an orthorhombic ScAlN2 (010) [wurtzite (10-10)]/tetragonal InGaP2 (001) [zincblende (100)] junction was studied in ML-r²SCAN+rVV10 with HSE06 band edges, where its valence offset (film less substrate) equals -1.43 eV.
the LaAlO3 (10−14) (rhombohedral perovskite type)–TiN (001) interface was studied in ML-r²SCAN+rVV10 (remark: this method failed a lab check), where its work of separation equals 1.11 J/m².
KIn4As3Se2 (P-4m2) was studied in ML-DD-RSH-CAM with spin-orbit coupling, where its estimated band gap equals 0.97 eV.
the Al0.5Ga0.5As0.3125P0.6875/In0.1875Al0.8125As0.375P0.3125Sb0.3125 heterojunction on a (001) GaAs0.5625Sb0.4375 substrate was studied in ML-HSE06+SOC (remark: this method failed a lab check), where its hole barrier from the first layer into the second equals -0.16 eV.
Within ML-r²SCAN+rVV10, the Fe (110)/phosphorene monolayer junction is found to have a unrelaxed work of separation of 3.87 J/m².
monoclinic Zr2Sb2Te4PdAu4 (C2/m, no. 12) was studied in ML-r²SCAN+rVV10, where its shear modulus equals 23.7 GPa.
Within ML-r2SCAN, an ErH2 contact to AlSb (001) is found to have an interface energy of 0.35 J/m².
rhombohedral HfSBr (R3m, no. 160) was studied in ML-r2SCAN, where its formation energy equals -1.63 eV per atom.
A dilute solid solution of phosphorus in hexagonal Hf (P63/mmc, no. 194) was studied in ML-r2SCAN, where its heat of solution from its element equals -0.81 eV.
triclinic NaWO2 (P-1, no. 2) was studied in ML-r2SCAN, where its shear modulus equals 76 GPa.
triclinic La3ScNbF16 (P1, no. 1) was studied in ML-HSE06, where its electronic permittivity equals 2.30.
SiO2/HfO2 (amorphous, oxide dipole layer with Nb/In = 50/50) was studied in ML-r2SCAN (remark: a learned potential made the glass; this method failed a lab check; the HfO2 is largely crystalline), where its threshold shift equals -0.137 V.